ML-r2SCAN with HSE06 band edges gives the AlP(001)/Rh₂P interface (remark: this method failed a lab check) an electron barrier of 0.72 eV.

ML-r2SCAN with HSE06 band edges gives the 3C-SiC(110)/Pt₃Si interface (remark: this method failed a lab check) an electron barrier of 0.57 eV.

ML-r2SCAN with HSE06 band edges gives the diamond(110)/ZrOs interface (remark: this method failed a lab check) an electron barrier of 4.36 eV.

ML-r2SCAN with HSE06 band edges gives α-FeSi2 on InAlAs2(001) (remark: this method failed a lab check) an electron barrier of 0.60 eV.

ML-r2SCAN with HSE06 band edges predicts that the diamond(100)/ZrAl₃ interface (remark: this method failed a lab check) has an electron barrier of 4.14 eV.

ML-r2SCAN with HSE06 band edges predicts that the GaP(100)/ScGa interface (remark: this method failed a lab check) has an electron barrier of 0.91 eV.

ML-r2SCAN with HSE06 band edges gives the Ga₂AsP(001)/HfRh interface (remark: this method failed a lab check) an electron barrier of 0.91 eV.

ML-r2SCAN with HSE06 band edges gives the GaAs(110)/TiCu interface (remark: this method failed a lab check) an electron barrier of 0.45 eV.

ML-r2SCAN with HSE06 band edges predicts that the SiGe(110)/PdH interface (remark: this method failed a lab check) has an electron barrier of 0.76 eV.

ML-r2SCAN with HSE06 band edges gives the ZnO(0001̄)/Ru₂Si interface (remark: this method failed a lab check) an electron barrier of -0.12 eV.

ML-r2SCAN with HSE06 band edges gives the GaAs(110)/PtBi interface (remark: this method failed a lab check) an electron barrier of 0.77 eV.

ML-r2SCAN with HSE06 band edges predicts that the Si(110)/CaPb₃ interface (remark: this method failed a lab check) has an electron barrier of 0.64 eV.

ML-r2SCAN with HSE06 band edges predicts that Ni2Ga3 on c-BN(110) (remark: this method failed a lab check) has an electron barrier of 2.56 eV.

ML-r2SCAN with HSE06 band edges predicts that Pd on Si(110), with segregated Er (remark: this method failed a lab check; 4f levels left out) has an electron barrier of 0.51 eV.

ML-r2SCAN with HSE06 band edges gives the c-BN(001)/PdCu interface (remark: this method failed a lab check) an electron barrier of 3.59 eV.

ML-r2SCAN with HSE06 band edges gives the InAs(100)/Zr₂Si interface (remark: this method failed a lab check) an electron barrier of -0.39 eV.

ML-r2SCAN with HSE06 band edges gives MoPt2Si3 on In2AsP(001) (remark: this method failed a lab check) an electron barrier of 0.02 eV.

ML-r2SCAN with HSE06 band edges gives HfH2 on Si(110), with segregated As (remark: this method failed a lab check) an electron barrier of 0.24 eV.

ML-r2SCAN with HSE06 band edges gives the β-Ga₂O₃(100)/Zr₆FeAl₂ interface (remark: this method failed a lab check) an electron barrier of 0.09 eV.

ML-r2SCAN with HSE06 band edges predicts that the Si(110)/TaSn₂ interface (remark: this method failed a lab check) has an electron barrier of 0.53 eV.

ML-r2SCAN with HSE06 band edges gives the 6H-SiC(0001̄)/Mo₃Si interface (remark: this method failed a lab check) an electron barrier of 1.22 eV.

ML-r2SCAN with HSE06 band edges predicts that the c-BN(110)/TiGe₂ interface (remark: this method failed a lab check) has an electron barrier of 2.93 eV.

ML-r2SCAN with HSE06 band edges gives the CdTe(001)/Ti₂Pd interface (remark: this method failed a lab check) an electron barrier of 0.33 eV.

ML-r2SCAN with HSE06 band edges gives the CdZnTe₂(001)/Ni₂In interface (remark: this method failed a lab check) an electron barrier of 0.62 eV.